Estimates for ideal, clean interfaces

Compound, Functional, Remark, Work of separation [J/m²]
MoSi2-type TaNi2(001)/sodalite-type tetracalcium trialuminate (100) junction, ML-estimated r²SCAN+rVV10, this method failed a lab check: work of separation, 1.68
orthorhombic lanthanum ferrite (100)/trigonal silicon nitride (10-10) junction, ML-estimated r²SCAN+rVV10, -, 4.07
Im-3m W(110) on Cmcm CaPtO3(110), ML-estimated r²SCAN+rVV10, this method failed a lab check: work of separation, 4.38
K(110) on V-ended SrVO3(001) (cubic perovskite structure), ML-estimated r²SCAN+rVV10, "this method has passed no lab check, and failed one on pairs that react", 1.16
tetragonal titanium aluminide (110)/tetragonal magnesium silicon arsenide (101) junction, ML-estimated r²SCAN+rVV10, this method failed a lab check: work of separation, 1.81
fcc platinum(111)/cubic rubidium iodide (100) junction, ML-estimated r²SCAN+rVV10, this method failed a lab check: work of separation, 0.68
Cmce CoGe2(111) on P4/mmm FePt(001), ML-estimated r²SCAN+rVV10, -, 4.12
orthorhombic LaRh(010)/hexagonal Ru2B3(10-12) junction, ML-estimated r²SCAN+rVV10, -, 2.95
hexagonal beryllium(0001)/tetragonal tungsten disilicide (110) junction, ML-estimated r²SCAN+rVV10, -, 3.12
rock-salt mercury polonide (100)/cubic vanadium nitride (100) junction, ML-estimated r²SCAN+rVV10, -, 1.1
cubic LiZn(111)/monoclinic Ba2Bi2O5(10-1) junction, ML-estimated r²SCAN+rVV10, this method failed a lab check: work of separation, 1.14
hexagonal cadmium selenide (0001)B/hexagonal molybdenum diselenide (0001) junction, ML-estimated r²SCAN+rVV10, -, 0.32
NaCl-type thorium monoselenide (100)/tetragonal CuAu(101) junction, ML-estimated r²SCAN+rVV10, -, 2.03
fcc gold(111)/tetragonal iron platinum (001) junction, ML-estimated r²SCAN+rVV10, -, 3.73
Fm-3m Ca(110) on Pm-3n V3Ge(110), ML-estimated r²SCAN+rVV10, -, 2.22
cubic lanthanum tristannide (110)/cubic indium antimonide (110) junction, ML-estimated r²SCAN+rVV10, this method failed a lab check: work of separation, 1.23
tetragonal Pt3Ge(101)/orthorhombic lanthanum gallate (110) junction, ML-estimated r²SCAN+rVV10, this method failed a lab check: work of separation, 1.24
orthorhombic Ru4Si3(010)/orthorhombic chromium monoboride (021) junction, ML-estimated r²SCAN+rVV10, -, 4.99
AuCu3-type TmIn3(110)/rhombohedral RbSmSe2(10-14) junction, ML-estimated r²SCAN+rVV10, this method failed a lab check: work of separation, 0.84
fcc copper(100)/cubic HoTl(111) junction, ML-estimated r²SCAN+rVV10, -, 2.37
orthorhombic cobalt monoboride (110)/orthorhombic Pt2Ge3(001) junction, ML-estimated r²SCAN+rVV10, -, 2.93
cubic ruthenium aluminide (110)/sillenite Bi12GeO20(110) junction, ML-estimated r²SCAN+rVV10, this method failed a lab check: work of separation, 1.32
hexagonal Hf5Ge3(10-11)/monoclinic niobium ditelluride (20-1) junction, ML-estimated r²SCAN+rVV10, -, 1.81
tetragonal Ti4O5(100)/cubic xenon(100) junction, ML-estimated r²SCAN+rVV10, this method failed a lab check: work of separation, 0.29
NaCl-type holmium monosulfide (100)/rhombohedral barium titanate (11-20) junction, ML-estimated r²SCAN+rVV10, this method failed a lab check: work of separation, 1.57
P63/mmc Re(10-11) on Fm-3m CdF2(111), ML-estimated r²SCAN+rVV10, this method failed a lab check: work of separation, 1.31
orthorhombic iron monoboride (110)/monoclinic Ni3Sn4(001) junction, ML-estimated r²SCAN+rVV10, -, 2.81
hexagonal magnesium(10-10)/orthorhombic platinum silicide (100) junction, ML-estimated r²SCAN+rVV10, -, 2.41
Na(110) on Sr-ended SrZrO3(010) (orthorhombic perovskite structure), ML-estimated r²SCAN+rVV10, this method failed a lab check: a work of adhesion's change between two substrates, 0.51
orthorhombic V2B3(010)/hexagonal niobium gallium carbide (0001) junction, ML-estimated r²SCAN+rVV10, -, 4.84
orthorhombic disilicon dinitride oxide (100)/orthorhombic iron diselenide (001) junction, ML-estimated r²SCAN+rVV10, -, 2.11
tetragonal CoGa3(001)/cubic iridium(100) junction, ML-estimated r²SCAN+rVV10, -, 4.89